## CoTaS$_4$ in Pmn2$_1$, #31
ML-r2SCAN+rVV10 results
bulk modulus (K): 34 GPa

## Ca$_3$V$_2$O$_7$ in Cm, #8
ML-r2SCAN results
electron mass parallel to the c-axis: 2.5 m0

## ThMgNi$_4$ in F$\bar{4}$3m, #216
ML-r2SCAN results
absolute spin polarisation at the Fermi level: 16 %

## BiRhO$_3$ in Pna2$_1$, #33
ML-r2SCAN shifted to the HSE06 gap+SOC results
predicted absorption onset relative to the band gap: 0.17 eV

## RbNa$_2$Ga$_2$(BO$_3$)$_3$ in P2/c, #13
ML-r2SCAN results
polaronic binding energy of a conduction electron: 161 meV

## La2Ni4Zn3 in Cmce
ML-r2SCAN results
ρλ along the worst axis: 32 ×10⁻¹⁶ Ω m²

## MnWSe4 in P2/m
ML-r2SCAN+rVV10 results
equivalent Debye temperature for the first phonon frequency moment: 310 K

## Li$_4$C$_4$Au in P2$_1$/m, #11
ML-PBEsol results
magnetization M: 0.00 μB per atom